monoclinic As1 In2 K4 Na2 P3 [Cm] / ML-r²SCAN / K0: 25 GPa
(121)-oriented monoclinic indium sulphide surface [Cc], from the bulk band edges / ML-HSE / ionization potential: 6.8 eV
cubic Ba3SnO(111) on top of tetragonal AlGaAs2(112) [zincblende (110)] / ML-r2SCAN+rVV10 with HSE06 band edges (remark: this method failed a lab check) / ΦBn: 0.8 eV
crystalline Zr3MoC4 in contact with amorphous Al2O3 / ML-r²SCAN (remark: a learned potential made the glass) / unrelaxed work of adhesion: 1.4 J/m²
amorphous Zn0.7Zr0.3O0.79N0.34 on monolayer WSe2 / ML-r2SCAN with hybrid band edges (remark: a learned potential made the glass; this method failed a lab check) / conduction band discontinuity (Zn0.7Zr0.3O0.79N0.34 relative to WSe2): 0.7 eV
tetragonal barium yttrium indium fluoride Ba2YIn3F6 [P4mm] / ML-r²SCAN / plasma energy ħω_p: 2.9 eV
orthorhombic Al15 Fe3 Ge3 Mn3 Si4 [Pmc21] / ML-r²SCAN / plasma energy ħω_p: 1.7 eV
(10-10)-oriented rhombohedral Cs2 F8 Gd1 H1 Rb2 surface [R3c] / ML-r²SCAN / ionization potential: 6.2 eV
cubic ordered CsBr0.25Cl0.75 [Pm-3m] / ML-HSE / predicted VBM–CBM gap: 5.9 eV
GaAs0.375Sb0.625/GaAs0.9375P0.0625 on GaAs(110) / ML-HSE06+SOC (remark: this method failed a lab check) / conduction band offset of GaAs0.9375P0.0625 with respect to GaAs0.375Sb0.625: 0.0 eV
amorphous Y0.6Be0.4O1.3/1L-WS2 interface / ML-r2SCAN with hybrid band edges (remark: a learned potential made the glass; this method failed a lab check) / conduction band discontinuity (Y0.6Be0.4O1.3 relative to WS2): 3.3 eV
amorphous Ta44Al43S13 oxide / an ML model of a learned potential / ρ: 4.9 g/cm^3
Sc2Ga8Ag2Sn5Te23 [P1] / ML-r2SCAN+rVV10 / electron effective mass m*: 1.0 m₀
Cmcm KCuO2(110) on Pnnm FeAs2(010) / ML-r2SCAN+rVV10 with HSE06 band edges / valence band offset of KCuO2 with respect to FeAs2: -0.9 eV
TaSbO4 [P21] / ML-HSEsol / ΔHf: -2.3 eV per atom
amorphous Ga0.9Al0.1O1.5/Ge interface / ML-r2SCAN with hybrid band edges (remark: a learned potential made the glass; this method failed a lab check) / conduction band discontinuity (Ga0.9Al0.1O1.5 relative to Ge): 0.5 eV
a-Si81C19 (mass density 2.224 g cm⁻³) / ML-r2SCAN+rVV10 (remark: a learned potential made the glass) / Young's modulus (Y): 120 GPa
tetragonal lanthanum platinum antimonide La5Pt2Sb [I4/mcm], neutral Sb-site vacancy, Sb-rich / ML-r²SCAN / ΔEf: 3.9 eV
monoclinic As2 Gd6 Mo3 O35 Ra12 [P2] / ML-HSE / predicted VBM–CBM gap: 3.2 eV
monoclinic Ti-Re-Rh-W compound Ti3Re2Rh3W [C2/m] / ML-GGA-PBEsol / electron-phonon resistivity at 300 K: 27 uOhm cm
cubic hafnium iron cobalt nitride Hf3FeCo2N [Fm-3m] / ML-r²SCAN / K0: 187 GPa
tetragonal ordered ZnTe0.2Se0.8 [I-4m2], Te–Zn antisite pair, charge: 0 / ML-r²SCAN / site-exchange energy for two neighboring atoms: 5.3 eV
MgAlPd [Pnma], (001) surface / ML-r²SCAN / vacuum work function: 3.8 eV
monoclinic rubidium yttrium plutonium telluride Rb2YPuTe4 [P2/m] / ML-r2SCAN+rVV10 / predicted VBM–CBM gap: 0.7 eV